Machine-learning estimates, not calculations

compound, space group, system, method, remark, result
CaF2, Fm-3m, Mn on Ca's site next to interstitial Cl, estimated HSE06, shallow levels aren't counted, (+/2+) double donor level below the conduction band 7.69 eV
β-Ga2O3, C2/m, Sr on Ga's site next to Ta on Ga's site, surrogate HSE06, shallow levels aren't counted, (+/2+) double donor level below the conduction band 3.86 eV
orthorhombic hafnium(IV) oxide, "Pca21, No. 29", O-site vacancy complexed with a Nb dopant on a Hf site, estimated HSE06, shallow levels aren't counted, (3-/2-) triple acceptor level below the conduction band 0.76 eV
α-quartz SiO2, P3221, "Zr on Si's site next to interstitial vanadium (V, which isn't a vacancy)", estimated HSE06, shallow levels aren't counted, (0/+) donor level below the conduction band 2.5 eV
C, Fd-3m, Sb on C's site next to interstitial O, ML-HSE06, shallow levels aren't counted, (-/+) transition level below the conduction band 2.55 eV
4H-carborundum, -, Se dopant on a Si site complexed with a Mg dopant on a C site, surrogate HSE06, shallow levels aren't counted, (0/+) donor level below the conduction band 2.09 eV
beta-Si3N4, P63/m, Al on Si's site next to Sn on Si's site, ML-HSE06, shallow levels aren't counted, (3-/-) transition level below the conduction band 1.14 eV
sapphire (aluminum(III) oxide), -, interstitial vanadium complexed with interstitial Cr, ML-HSE06, shallow levels aren't counted, (-/0) acceptor level below the conduction band 0.93 eV
ZrSiO4, I41/amd, Mn on Si's site next to P on Si's site, surrogate HSE06, shallow levels aren't counted, (+/2+) double donor level below the conduction band 4.99 eV
baddeleyite (zirconium(IV) oxide), -, interstitial Cr complexed with interstitial Be, ML-HSE06, shallow levels aren't counted, (3+/4+) transition level below the conduction band 2.76 eV
cubic cadmium(II) telluride, -, interstitial Ni complexed with a Nb dopant on a Cd site, ML-HSE06, shallow levels aren't counted, (0/+) donor level below the conduction band 0.21 eV
zinc-blende boron monoarsenide, -, interstitial K complexed with a Ta dopant on a B site, ML-predicted HSE06, shallow levels aren't counted, (+/2+) double donor level below the conduction band 1.13 eV
bixbyite diindium trioxide, -, interstitial Ni complexed with interstitial H, ML-predicted HSE06, shallow levels aren't counted, (+/2+) double donor level below the conduction band 0.69 eV
zircon-type hafnium(IV) silicate, -, Y dopant on a Hf site complexed with a La dopant on a Si site, ML-HSE06, shallow levels aren't counted, (2-/-) double acceptor level below the conduction band 5.37 eV
Si2N2O, Cmc21, F on O's site next to I on O's site, ML-predicted HSE06, shallow levels aren't counted, (0/2+) transition level below the conduction band 3.45 eV
MgO, Fm-3m, Sc on Mg's site next to interstitial Cr, ML-HSE06, shallow levels aren't counted, (2+/3+) triple donor level below the conduction band 3.98 eV
cubic boron nitride, "F-43m, No. 216", P dopant on a N site complexed with an O dopant on a N site, ML-HSE06, shallow levels aren't counted, (-/+) transition level below the conduction band 0.75 eV
wurtzite gallium mononitride, "P63mc, No. 186", native N interstitial complexed with a Ca dopant on a Ga site, surrogate HSE06, shallow levels aren't counted, (0/+) donor level below the conduction band 2.24 eV
wurtzite zinc monoxide, -, Zn-site vacancy complexed with a Sc dopant on a Zn site, surrogate HSE06, shallow levels aren't counted, (0/+) donor level below the conduction band 2.22 eV
w-aluminium nitride, -, Zn dopant on an Al site complexed with a Mn dopant on an Al site, ML-predicted HSE06, shallow levels aren't counted, (-/0) acceptor level below the conduction band 3.75 eV
diamond cubic elemental silicon, -, substitutional Mo complexed with substitutional Ga, ML-predicted HSE06, shallow levels aren't counted, (0/+) donor level below the conduction band 0.18 eV
hexagonal lanthanum sesquioxide, -, Zr dopant on a La site complexed with a Se dopant on an O site, estimated HSE06, shallow levels aren't counted, (+/3+) transition level below the conduction band 3.68 eV
monoclinic ordered Hf0.5Zr0.5O2, "Pc, No. 7", "Se dopant on an O site complexed with a Ga dopant on a Hf site, an ordered alloy", ML-estimated HSE06, shallow levels aren't counted, (+/3+) transition level below the conduction band 3.97 eV
2H-tungsten(IV) sulfide, -, Ti dopant on a W site complexed with a Re dopant on a W site, surrogate HSE06, shallow levels aren't counted, (-/0) acceptor level below the conduction band 1.32 eV
anatase (titanium(IV) oxide), -, Zr dopant on a Ti site complexed with a Ca dopant on a Ti site, ML-HSE06, shallow levels aren't counted, (2-/0) transition level below the conduction band 2.41 eV
cubic gallium monophosphide, -, W dopant on a Ga site complexed with a Na dopant on a Ga site, estimated HSE06, shallow levels aren't counted, (-/0) acceptor level below the conduction band 1.03 eV
rutile germanium(IV) oxide, -, Sc dopant on a Ge site complexed with a C dopant on an O site, ML-HSE06, shallow levels aren't counted, (0/+) donor level below the conduction band 1.33 eV
ceria (ceric oxide), -, interstitial Cu complexed with a La dopant on a Ce site, estimated HSE06, shallow levels aren't counted, (0/+) donor level below the conduction band 1.51 eV
zinc-blende ZnSe, "F-43m, No. 216", Sr dopant on a Zn site complexed with an As dopant on a Se site, ML-predicted HSE06, shallow levels aren't counted, (-/0) acceptor level below the conduction band 1.71 eV
zinc-blende Si0.5Ge0.5, -, "Ge-site vacancy complexed with a Na dopant on a Ge site, an ordered alloy", surrogate HSE06, shallow levels aren't counted, (-/0) acceptor level below the conduction band 0.8 eV
zinc-blende aluminium arsenide, "F-43m, No. 216", interstitial H complexed with interstitial Cr, ML-predicted HSE06, shallow levels aren't counted, (-/0) acceptor level below the conduction band 0.13 eV
tetragonal strontium titanium trioxide, -, Nb dopant on a Sr site complexed with an I dopant on an O site, surrogate HSE06, shallow levels aren't counted, (4+/6+) transition level below the conduction band 2.77 eV